These calculated values have been blurred a little, so none is exact

The Ca_Ga-N_O pair in β-Ga2O3 was studied in approximate HSE06 (remark: Ca_Ga–N_O(+1) has rearranged away from the named sites; the host may rearrange around Ca_Ga–N_O(+1)), where its binding energy (positive if they attract) (Fermi level at mid-gap) equals -0.24 eV.

A nearest-neighbor pair of C at an O site and Ba replacing a Hf atom in monoclinic HfO2 was studied in approximate HSE06 (remark: Ba_Hf–C_O(-2) has rearranged away from the named sites; the host may rearrange around Ba_Hf–C_O(-2)), where its energy of the -2/-4 transition above the valence band top equals 4.65 eV.

Within approximate HSE06, the B vacancy paired with the N vacancy in BN in F-43m is found to have a (+1/0) level measured from the valence band maximum of 1.94 eV.

Ti at a site normally held by Zr adjacent to Sc at a site normally held by Zr in monoclinic ZrO2 was studied in approximate HSE06 (remark: the host may rearrange around Sc_Zr–Ti_Zr(+2); the host may rearrange around Sc_Zr(+1)), where its binding energy (positive if they attract) (Sc_Zr(+1) + Ti_Zr(+1) → Sc_Zr–Ti_Zr(+2)) equals 0.05 eV.